To the reader: each result here is what a machine-learned model estimates the named functional would give, not a calculation or measurement. Some random noise has been added.

Going by surrogate HSE06, the pair stabilization energy (energy saved by combining two neutral defects into a neutral complex) for C at a site normally held by O with N occupying one O site as its nearest neighbour in GeO2 (P3121) should be about 3.06 eV.
If you need the association energy (energy released on pairing, with all species neutral) for a single Na interstitial directly beside Sr substituting for In in InGaZnO4 (P2/m), surrogate HSE06 gives about 3.1 eV.
Estimated pair binding energy for the product of an interstitial Ta atom falling into the Zn vacancy in wurtzite ZnO (remark: all defects neutral) (surrogate HSE06): 7.7 eV.
[surrogate HSE06] The pair binding energy (neutral charge states, negative if unbound) for the 1NN complex of one H atom in an interstitial position with Sb substituting for C in SiC (F-43m) is 0.1 eV.
The surrogate HSE06 value of the neutral-state binding energy for the nearest-neighbour pair of a single B interstitial and substitutional Zr on the B site in zinc-blende BAs is about 3.4 eV.
Note that the surrogate HSE06 neutral-pair binding energy for a pair of adjacent defects in rhombohedral LaAlO3 comprising one F atom in an interstitial position and a single Ti interstitial is 4.89 eV.
If you need the defect-pair binding energy (all species neutral, positive for attraction) for the B adatom paired with an added Zn atom on top of the layer at nearest-neighbour distance in monolayer WSe2, surrogate HSE06 gives 1.4 eV.
Using surrogate HSE06, we find that the pair binding energy (energy of the isolated neutral defects minus that of the neutral pair) for ZnTe (F-43m) in which the Te vacancy has captured the Co_i defect is about 1.54 eV.
In this work, the pair binding energy for the nearest-neighbour pair of Si occupying one O site and substitutional Au on the Ga site in β-Ga2O3 (remark: all defects neutral) at the surrogate HSE06 level is 3.61 eV.
For reference, the surrogate HSE06 binding energy (separated minus paired, all defects neutral) for the Ag_Te substitutional defect and a vacant Mo site in adjacent positions in the monolayer MoTe2 lattice is 1.4 eV.
Method: surrogate HSE06; property: pair binding energy (neutral charge states, negative if unbound); structure: a single Si atom replacing W and the H_i defect in adjacent positions in the WSe2 (P63/mmc) lattice; value: 1.0 eV.
At the surrogate HSE06 level, the neutral-state binding energy for a vacancy on the B sublattice with substitutional Cl on the As site as its nearest neighbour in BAs (F-43m) is 3.0 eV.
Using surrogate HSE06, we find that the defect-defect binding energy for ZnO (P63mc) containing an extra Au atom between lattice sites and Ag at a site normally held by Zn as nearest neighbours (remark: all defects neutral) is 1.6 eV.
With the surrogate HSE06 functional, the neutral-pair binding energy for the nearest-neighbour pair of an extra Pd atom between lattice sites and substitutional Br on the Sb site in GaSb (F-43m) works out to 0.7 eV.
Using surrogate HSE06, we find that the pair binding strength (energy by which the neutral pair lies below its separate neutral constituents) for the nearest-neighbour configuration of the Cr-on-Zr substitution and one Pd atom in place of a host Zr atom in HfZrO4 (Pc) is about 1.2 eV.
Estimated pair binding energy (neutral charge states, negative if unbound) for a single Na interstitial in the first coordination shell of Cu substituting for Zr in ZrO2 (P21/c) (surrogate HSE06): about 4.8 eV.
The surrogate HSE06 prediction for the binding energy (cost of moving the two defects far apart, all species neutral) of interstitial Pd next to Fe substituting for B in cubic BN is 3.01 eV.
Going by surrogate HSE06, the pair binding energy for one Ni atom in place of a host Ga atom as a nearest neighbour of a single Mg atom replacing Ga in zinc-blende GaSb (remark: all defects neutral) should be about 0.5 eV.
